ML-r²SCAN with HSE06 band edges gives Ni₃Sb deposited on Ge (110) (remark: this method failed a lab check) a φBn of 0.57 eV.
ML-r²SCAN+rVV10 with HSE06 band edges predicts that a film of Pnma ZrPtGe (001) on Fd-3m Si (110) (remark: this method failed a lab check) has a φBn of 0.51 eV.
ML-DFT (r2SCAN) predicts that LiSc3Se4 [Cmmm] has a bulk resistivity at room temperature of 40.2 μΩ·cm.
ML-hybrid DFT (HSE06) predicts that CsTa₂O₅F [I-4m2, #119] has an estimated energy band gap of 5.02 eV.
ML-r²SCAN+rVV10 predicts that amorphous Te18Se82 (remark: a learned potential made the glass) has a density of 4.56 g/cm^3.
ML-HSE06 on a learned potential's paths gives P vacancy (V_P) diffusion in K₂P [P4/mbm, #127] (ion charge: 3, path: the easiest) an Em of 1.24 eV.
ML-r²SCAN+rVV10 predicts that amorphous Ge34Sb23Se43 (remark: a learned potential made the glass) has a density of 5.10 g/cm^3.
ML-r²SCAN with hybrid band edges predicts that ZrO₂/InP (remark: a learned potential made the glass; this method failed a lab check) has an electron barrier height of 2.06 eV.
ML-r²SCAN+rVV10 gives P6₃mc MoN (10-10) grown on P-6m2 WN (10-12) (remark: this method failed a lab check) an interface separation energy of 4.83 J m⁻².
ML-r²SCAN+U and HSE06 gives Ra₂MnSn₂O₇ [P-42₁m, #113] a high-frequency dielectric constant of 3.36.
ML-HSE06 on a learned potential's paths gives diffusion of interstitial Sr in SrRu₂O₆ [P-1, #2] (ion charge: 2, path: the easiest) an Em of 0.96 eV.
ML-r²SCAN+rVV10 with HSE06 band edges predicts that the point defect Sn_Zn in Zn₄TeSe₃ [P-43m, #215] (remark: further charges may be stable) has an E(0/1+) - E_VBM of 1.33 eV.